Output of a DFT surrogate.

| formula | symmetry | method | electron density of states mass [m_e] |
|---|---|---|---|
| monoclinic (TeH$_4$)$_2$NaMgF$_6$ | C2/m, monoclinic | ML-r²SCAN+U | 1.29 |
| monoclinic RbBaClF$_2$ | Cm, monoclinic | ML-r²SCAN+rVV10 | 0.51 |
| orthorhombic CsHgNbBr$_6$ | Pbam, orthorhombic | ML-r²SCAN+rVV10 | 5.1 |
| monoclinic Ba$_3$EuPu$_2$O$_9$ | C2, monoclinic | ML-r²SCAN+U | 13.0 |